Task: estimate the ML-DFT-r2SCAN result for tetragonal Ni5Ir3 (space group I-4m2).
Answer: volume 12 Å³/atom

Task: estimate the ML-r2SCAN+rVV10 result for orthorhombic LiCuMnS3 (space group Pnma).
Answer: volume 16 Å³/atom